According to ML-r²SCAN+rVV10, amorphous lutetium hafnium zirconium germanium oxide (Hf/(Lu+Hf+Zr+Ge) = 0.25, Zr/(Lu+Hf+Zr+Ge) = 0.22, Ge/(Lu+Hf+Zr+Ge) = 0.15) (remark: a learned potential made the glass) has a Young modulus of 123 GPa.